ML-r2SCAN+U gives Ni3HgPb2F18 (R-3) a CBM effective mass of 2.74 m_e.